Estimates, from a fitted model

compound | ML-estimated band-gap energy [eV]
GeS0.06Te0.94 0.68
Cs2Sn0.95In0.07I5.93 1.23
Fe0.95Dy0.05Se 0.73
Cd3Bi2Te0.4Mo0.6O9 [P-3c1, no. 165] 2.80
Ba2CaMoWO8 1.39
Ag2TeF2(SeO3)2 3.36
SrSnHgSe4 2.06
Zn0.98Hg0.02Te 2.09
CuGa2S4 1.56
Rb3Si2Sb3Pb3O13 3.29
Ce3Ag0.81SnC1.75O5.25 2.12
Se4SrTm2 [Pnma] 2.35
RbMnCl3 (rubidium manganese trichloride) 5.38
Zn2OS 2.97
Ni0.95Mn0.05O 3.67
Zn0.2Cu2SnHg0.8S4 [I-42m, no. 121] 0.97
V2NiGe2O10 2.28
Eu6Zn6ZrTe14 1.32
GdSb2BrO5 2.80
CrBr2.76Cl0.24 1.62
HgPd2S3 1.12
CaTb2Ti3O10 3.31
Hf0.82Zr0.18SiO4 7.22
Nd6Pt(GeS7)2 [P63, no. 173] 2.11